Rough figures, taken from calculations and perturbed at random

monoclinic zirconium oxide, Al substitutional on Zr complexed with a Ta substitutional on Zr / approximate HSE06 / (0/-) charge transition level above the VBM: 5.2 eV
rutile tin(IV) oxide, Nb substitutional on Sn complexed with a Zn substitutional on Sn / approximate HSE06 / (+/0) charge transition level above the VBM: 0.2 eV
monoclinic HfO2 (P21/c), Ca on Hf's site next to N on O's site / approximate HSE06 (remark: the host may rearrange around Ca_Hf–N_O(+5); Ca_Hf–N_O(+5) may not be converged; the host may rearrange around Ca_Hf–N_O(+4); Ca_Hf–N_O(+4) may not be converged) / (5+/4+) charge transition level above the VBM: 0.52 eV
α-aluminium oxide, Ca substitutional on Al complexed with a Hf substitutional on Al / approximate HSE06 / (0/-) charge transition level above the VBM: 7.64 eV
diamond cubic Si (Fd-3m), Au on Si's site next to C on Si's site / approximate HSE06 / (+/0) charge transition level above the VBM: 0.34 eV
monoclinic ordered Hf0.5Zr0.5O2 (#7), Sr substitutional on Hf complexed with a Ti substitutional on Hf, long-range-ordered alloy / approximate HSE06 (remark: the host may rearrange around Sr_Hf–Ti_Hf(0)) / (0/2-) charge transition level above the VBM: 1.77 eV
zincblende Si0.5Ge0.5, P substitutional on Si complexed with the Si vacancy, long-range-ordered alloy / approximate HSE06 (remark: P_Si–v_Si(+1) can rearrange into a lower defect; P_Si–v_Si can rearrange into a lower defect) / (+/0) charge transition level above the VBM: -0.16 eV
cubic yttrium(III) oxide, F substitutional on O complexed with the O self-interstitial / approximate HSE06 (remark: the host may rearrange around F_O–O_i(+2); the host may rearrange around F_O–O_i(+1)) / (2+/+) charge transition level above the VBM: 0.66 eV
zincblende gallium monoarsenide, Se substitutional on As complexed with a Te substitutional on As / approximate HSE06 (remark: the host may rearrange around Se_As–Te_As(0); at or just beyond a band edge in HSE06) / (2+/0) charge transition level above the VBM: 1.29 eV
4H-carborundum, carbon divacancy / approximate HSE06 / (0/-) charge transition level above the VBM: 2.34 eV